Approximate values: calculated results with some random noise added.

What does approximate r2SCAN+rVV10 give for the work of separation of body-centered cubic Nb (111) on an InSe (0001) (P6₃/mmc) substrate (remark: this method failed a lab check: work of separation)? 1.8 J/m².
For reference, the approximate r2SCAN+rVV10 work of separation for Fd-3m C(111) on I4/mmm PbF4(001) is about 2.78 J/m².
For a system consisting of hexagonal GaS (0001) on a tetragonal KrF₂ (101) substrate, the approximate r2SCAN+rVV10 work of separation is 0.17 J/m².
For tetragonal NbPd₃ (112) on an orthorhombic GeS (100) substrate (remark: this method failed a lab check: work of separation), the work of separation at the approximate r2SCAN+rVV10 level of theory is 1.7 J/m².
Applied to cubic TaIr₃ (111) on a hexagonal BaNiO₃ (10-10) substrate (remark: this method failed a lab check: work of separation), approximate r2SCAN+rVV10 gives the work of separation as about 1.36 J/m².
Within the approximate r2SCAN+rVV10 approximation, the work of separation for tetragonal Ti₅Se₄ (100) on a cubic Sc₂O₃ (110) substrate (remark: this method failed a lab check: work of separation) takes the value 0.72 J/m².
Method: approximate r2SCAN+rVV10; property: work of separation; structure: monoclinic La₂SiO₅ (100) on a cubic SrCl₂ (110) substrate; value: about 1.01 J/m².
In this work, the work of separation for Pmmn Ag3Sn(001) on I41/a NbO2(100) (remark: this method failed a lab check: work of separation) at the approximate r2SCAN+rVV10 level is 0.34 J/m².
This section concerns hexagonal Mo₂GaC (0001) on a cubic HfW₂ (111) substrate, whose work of separation in approximate r2SCAN+rVV10 is about 6.9 J/m².
Based on approximate r2SCAN+rVV10, the work of separation for Fm-3m PbSe(111) on Pnma SrH2(001) is estimated at about 0.93 J/m².
In the case of hexagonal AuSn (10-10) on a tetragonal Sr₂ZnN₂ (110) substrate (remark: this method failed a lab check: work of separation), the work of separation from approximate r2SCAN+rVV10 is 1.45 J/m².
Next is trigonal Cs₂PtC₂ (11-20) on a tetragonal MgF₂ (101) substrate, where approximate r2SCAN+rVV10 puts the work of separation at about 0.32 J/m².
For Fe(110) on Si3N4(0001) (β-silicon nitride structure) (remark: this method failed its lab check), the work of separation expected from approximate r2SCAN+rVV10 is about 2.1 J/m².
Method: approximate r2SCAN+rVV10; property: work of separation; structure: I4/mmm TiGa3(001) on I4/mmm Pa(110); value: about 3.33 J/m².
